Properties predicted by machine learning for real and hypothetical materials (not first-principles results):

Ta5Si (Cmmm, no. 65) / ML-r²SCAN / elastic constant (C11) 270 GPa
Sr2PbS4 (Pnma, no. 62) / ML-r²SCAN+rVV10 / elastic constant (C11) 55 GPa